Predictions of a model fitted to DFT for real and hypothetical materials (not calculations):

We ran ML-DFT-r2SCAN on Na7Ga14Au9 in R-3m (remark: probably metallic, and in good metals electrons carry most of the heat) and found that its minimum lattice thermal conductivity is 0.52 W/(m K).
We ran ML-DFT-r2SCAN on K2ZnP2O7 (potassium zinc pyrophosphate) in P42/mnm and found that its minimum lattice thermal conductivity is 1.1 W/(m K).
When Y2PtZnN in P4/mmm is calculated with ML-DFT-r2SCAN (remark: probably metallic, and in good metals electrons carry most of the heat), the minimum lattice thermal conductivity is 0.82 W/(m K).
We ran ML-DFT-r2SCAN on Co20Al3Ti6 in Fm-3m (remark: probably metallic, and in good metals electrons carry most of the heat) and found that its minimum lattice thermal conductivity is 1.4 W/(m K).